MgZn7Sn8Te8O48 (C2/m) was studied in ML-r2SCAN (remark: without LO-TO splitting), where its highest Γ-point phonon frequency equals 784 cm-1.
Within ML-r2SCAN, Zn3Si2TeP6O18 (P-1) (remark: without LO-TO splitting) is found to have a highest Γ-point phonon frequency of 1298 cm-1.
CuNb3O8 (Cmcm) was studied in ML-HSE06 (remark: without LO-TO splitting), where its highest Γ-point phonon frequency equals 941 cm-1.
Be3(YO3)2 (P-1) was studied in ML-r2SCAN (remark: without LO-TO splitting), where its highest Γ-point phonon frequency equals 995 cm-1.
Within ML-r2SCAN, Hf4ZrC4 (P-1) (remark: without LO-TO splitting) is found to have a highest Γ-point phonon frequency of 663 cm-1.
Within ML-r²SCAN+rVV10, KInI4 (Pnna) (remark: without LO-TO splitting) is found to have a highest Γ-point phonon frequency of 189 cm-1.
Within ML-r2SCAN, NaMg6Cu8Ge8C6 (Immm) (remark: without LO-TO splitting) is found to have a highest Γ-point phonon frequency of 1053 cm-1.
Within ML-r²SCANh, Ca2Gd2SO7 (P-1) (remark: without LO-TO splitting) is found to have a highest Γ-point phonon frequency of 879 cm-1.
Within ML-r²SCAN+U, MgCrTeO7 (Pmn2_1) (remark: without LO-TO splitting) is found to have a highest Γ-point phonon frequency of 985 cm-1.
Within ML-r2SCAN, KCuPtS3 (P-31m) (remark: without LO-TO splitting) is found to have a highest Γ-point phonon frequency of 347 cm-1.
Within ML-r²SCAN+U, MnSbO4 (I-43m) (remark: without LO-TO splitting) is found to have a highest Γ-point phonon frequency of 778 cm-1.
Within ML-r2SCAN, BiNbO4 (P3_2) (remark: without LO-TO splitting) is found to have a highest Γ-point phonon frequency of 866 cm-1.